Estimated by a model fitted to DFT

[surrogate r2SCAN+rVV10] TaO₂(101) [P4₂/mnm]/B₁₃C₂(011̄2) [R3̄m] interface: work of separation (WoS) = 3.56 J/m^2
[surrogate r2SCAN+rVV10] Ti₅Te₄(110) [I4/m]/Y₂C(0001) [R3̄m] interface: work of separation (WoS) = 1.61 J/m^2